Estimates from a network trained on simulations for real and hypothetical materials (not calculations)

We ran ML-DD-RSH-CAM on Li in an interstitial position (Li(i)) in PtSi3P2 (space group #1) (remark: further charges may be stable) and found that its transition level above valence band (+1/0) is 0.86 eV. When Rb6Ce5Tl9F35 (space group #2) is calculated with ML-r2SCAN meta-GGA, the electronic permittivity is 2.86. When SrPdZnAs2 (space group #119) is calculated with ML-r2SCAN meta-GGA, the bulk modulus is 71 GPa. We ran ML-r2SCAN+rVV10 on cubic NaCl (110) on top of trigonal CaMg2As2 (10-11) (remark: this method failed a lab check) and found that its work of separation is 0.48 J/m². When Pt (001)/Nb2C (01−12) is calculated with ML-r2SCAN+rVV10 (remark: this method failed a lab check), the work of separation is 4.88 J/m². When Ia-3d Y3Al5O12(110) on Pm-3m BaSnO3(110) is calculated with ML-r2SCAN+rVV10 with HSE06 band edges, the valence offset (film less substrate) is -0.06 eV. We ran an ML model of a dielectric-dependent hybrid with spin–orbit coupling on the Ba0.5Sr0.5HfO3–NaSbO3 heterointerface, (001) orientation, at the in-plane lattice constant of SrTiO3 (remark: this method failed a lab check) and found that its electron barrier from the first layer into the second is -3.15 eV. We ran ML-HSE06 hybrid DFT on ordered Cd0.5Zn0.5Se(112) surface (space group #115) (from the bulk band edges) and found that its ionization energy is 6.20 eV. We ran ML-HSE06 with spin–orbit coupling on AlP/GaAs0.75P0.25 on GaAs(110) (remark: this method failed a lab check) and found that its electron barrier from the first layer into the second is 0.29 eV. We ran ML-r2SCAN+rVV10 on amorphous La78Hf11Bi11 oxide (remark: a learned potential made the glass) and found that its Young's modulus is 78 GPa. We ran ML-r2SCAN+rVV10 with HSE06 band edges on X1-La2SiO5 (10-1)/stannite Cu2CdGeTe4 (110), coincidence cell 2 and found that its valence offset (film less substrate) is -2.62 eV. When HfN/4H-SiC (000-1) is calculated with ML-r2SCAN with HSE06 band edges (remark: this method failed a lab check), the electron barrier is 0.98 eV. We ran ML-r2SCAN+U on Y2V2Si3O12 (space group C2/c) and found that its bulk modulus is 153 GPa. When VAu2 on GaAs(110) is calculated with ML-r2SCAN with HSE06 band edges (remark: this method failed a lab check), the electron barrier is 0.74 eV. When the AgTaO3–Ba0.5Sr0.5TiO3 heterointerface, (001) orientation, at the in-plane lattice constant of Sr0.5Pb0.5Zr0.25Sn0.75O3 is calculated with an ML model of a dielectric-dependent hybrid with spin–orbit coupling (remark: this method failed a lab check), the electron barrier from the first layer into the second is -0.28 eV. We ran ML-r2SCAN meta-GGA on Sc2Ru4Bi3(110) surface (space group #64) and found that its adsorption energy of CO by r2SCAN is -2.30 eV. When Na2Ru12Ge7 (space group #174) is calculated with ML-r2SCAN meta-GGA, the bulk modulus is 181 GPa. We ran ML-RPBE on Ir3Bi2(0001) surface (space group #166) and found that its adsorption energy of H by RPBE is 0.13 eV. When Nb (110)/Mo2C (110) is calculated with ML-r2SCAN+rVV10 (remark: this method failed a lab check), the work of separation is 4.62 J/m². We ran ML-r2SCAN+rVV10 with HSE06 band edges on cuprite Cu2O (110)/tetragonal InGaSb2 (112) [zincblende (110)] and found that its valence offset (film less substrate) is -0.89 eV. When the Cu(F) alloy at 850 K is calculated with ML-r2SCAN meta-GGA, the free energy of segregation to grain boundaries is -0.90 eV. When Ba5Mg6InGa9Pd2 (space group #123) is calculated with ML-r2SCAN meta-GGA, the formation energy is -0.43 eV per atom. We ran ML-r2SCAN+rVV10 on rutile RuO2 (101) on top of orthorhombic TaNi3 (100) (remark: this method failed a lab check) and found that its work of separation is 3.74 J/m². We ran ML-HSE06 hybrid DFT on Bi3Al5S12 (space group #2) and found that its static dielectric constant is 28.6. When BaSbMg2 (space group #49) is calculated with ML-r2SCAN meta-GGA, the plasma frequency is 2.33 eV. When S on Cl's site in ScOCl (space group Pmmn) is calculated with ML-r2SCAN+rVV10 with HSE06 band edges (remark: further charges may be stable), the transition level above valence band (+1/0) is 1.90 eV. We ran ML-r2SCAN+rVV10 on SnGeO3 (space group #14) and found that its formation energy is -1.68 eV per atom. When WTc2O6 (space group Pbcn) is calculated with ML-HSE06 hybrid DFT, the formation energy is -1.68 eV per atom. We ran ML-r2SCAN+rVV10 on Ge5Sb26Se60S9 glass (remark: a learned potential made the glass) and found that its formation energy is -0.13 eV/atom. We ran ML-r2SCAN meta-GGA on La3ZrIr4 (space group #166) and found that its plasma frequency is 4.35 eV. We ran ML-r2SCAN+rVV10 on In2GeTe (space group #115) and found that its hole mass is 0.38 m_e. When the crystalline HfAlN2/a-HfO2 interface is calculated with ML-r2SCAN meta-GGA (remark: a learned potential made the glass), the unrelaxed work of separation is 3.33 J/m².